Machine-learning estimates, not calculations

Task: estimate the estimated HSE06 result for Ru migration by the interstitial mechanism in ZnSe [F-43m] (zinc-blende, charge 0).
Answer: migration barrier 0.91 eV

Q: What does surrogate HSE06 give for a pair made of Fe substituting for Al and Te substituting for N in wurtzite aluminum nitride?
A: The E_bind (neutral defects, positive means attraction) is 3.29 eV.

Q: What does ML-predicted HSE06 give for P on O's site next to a vacancy of Hf in monoclinic HfO2 [P21/c]?
A: The E_bind (P_O^{3+} + Vac_Hf^{4-} -> (P_O–Vac_Hf)^{1-}, positive means attraction) is 5.5 eV.

Task: estimate the surrogate r2SCAN result for C migration by the interstitial mechanism in AlAs [F-43m] (zinc-blende, charge +2).
Answer: migration barrier 1 eV

Task: estimate the ML-predicted HSE06 result for a pair made of Mg substituting for Ge and a Li interstitial in rutile germania (remark: shallow levels aren't counted).
Answer: transition level ε(1+/0) measured from the VBM 0.51 eV

Task: estimate the ML-HSE06 result for a pair made of As substituting for O and N substituting for O in beta-gallium(III) oxide [C2/m] (remark: shallow levels aren't counted).
Answer: transition level ε(1+/0) measured from the VBM 2.35 eV

Q: What does ML-HSE06 give for a pair made of S substituting for O and Ti substituting for Zn in wurtzite zinc(II) oxide [P63mc]?
A: The E_bind (S_O^{0} + Ti_Zn^{2+} -> (S_O–Ti_Zn)^{2+}, positive means attraction) is -0.16 eV.

Task: estimate the ML-estimated HSE06 result for interstitial C diffusion in orthorhombic disilicon dinitride oxide (neutral charge state).
Answer: migration barrier 2.09 eV